Estimated by a model fitted to DFT

According to ML-predicted r2SCAN+rVV10, I4/mcm CoSn<sub>2</sub>(101) deposited on Fd-3m LaNi<sub>2</sub>(100) has a work of separation of 2.43 J/m².
According to ML-predicted r2SCAN+rVV10, P4<sub>2</sub>/mnm MnF<sub>2</sub>(100) deposited on Pn-3m Ag<sub>2</sub>O(100) has a work of separation of 0.95 J/m².
At the ML-predicted r2SCAN+rVV10 level, Pt(111) bonded to W<sub>2</sub>B(101) (CuAl2 structure) (remark: this method has passed no lab check, and failed one on pairs that react) shows a work of separation of 5.25 J/m².
At the ML-predicted r2SCAN+rVV10 level, Pm-3m CoAl(110) on I-42m V3S(110) shows a work of separation of 3.27 J/m².
According to ML-predicted r2SCAN+rVV10, Pm-3m YB<sub>6</sub>(111) deposited on Pm-3m TbZn(110) has a work of separation of 2.19 J/m².
According to ML-predicted r2SCAN+rVV10, C2/m NbSb<sub>2</sub>(20-1) deposited on P6/mmm NbB<sub>2</sub>(10-11) has a work of separation of 1.68 J/m².
At the ML-predicted r2SCAN+rVV10 level, Im-3m V(110) deposited on F-43m TiNiSn(110) (remark: this method failed a lab check: work of separation) shows a work of separation of 4.52 J/m².
At the ML-predicted r2SCAN+rVV10 level, I4/mmm NbGa<sub>3</sub>(112) deposited on P4<sub>2</sub>/mnm RuO<sub>2</sub>(100) shows a work of separation of 2.44 J/m².
According to ML-predicted r2SCAN+rVV10, I41md TaAs(001) on Fddd TiSi2(111) has a work of separation of 4.08 J/m².
At the ML-predicted r2SCAN+rVV10 level, Pm-3m HoHg(111) on Fm-3m InTe(110) shows a work of separation of 2.04 J/m².
According to ML-predicted r2SCAN+rVV10, Fm-3m K<sub>2</sub>PdCl<sub>6</sub>(111) deposited on I-42d MgGeP<sub>2</sub>(100) has a work of separation of 0.77 J/m².
According to ML-predicted r2SCAN+rVV10, P6/mmm YSi<sub>2</sub>(10-10) deposited on P-4m2 InGaP<sub>2</sub>(100) [zincblende (110)] (remark: this method failed a lab check: work of separation) has a work of separation of 1.02 J/m².